Estimates, from a fitted model

compound | ML-estimated zero-frequency dielectric constant
HoGaO3 [Pnma]: 17
Sm₀.₄Dy₀.₆AsO₄: 10
TiNbBiS6 [Pnma]: 61
Sr₂CdGe₂O₇: 10
MgBi2S4 [Fd-3m]: 38
KEuAlFeF10: 7.1
BeAg₂PdO₄: 12
Ba₁.₈TbCe₀.₀₁₈NbZn₀.₂O₆.₀₄: 36
Ba₁.₆Sr₀.₄Ce₀.₀₁₈YNbO₆.₀₄: 41
Ba₂La₀.₁Sm₀.₉NbO₆ [C2/m, No. 12]: 44
ZnTa₃Ho₃Ge₃O₁₉: 18
BaCGdHO₄: 12
Sr₃CaIrO₆: 13
Ag₂Ca₄Si₈O₂₁: 8
AlTlP3F19: 4.9
Ba₃TbCoSb₇O₁₃: 13
LiTa₀.₂Sb₀.₈S₃: 18
Nb₀.₇₁Ta₀.₂₉AgO₃: 300
CsNbSO₂: 19
Lu₄Bi₂O₉: 19
InSnO₃: 12
CeTiO₄: 28
Al₀.₉In₀.₁N: 10
Bi₀.₁₃Y₀.₈₇VO₄: 13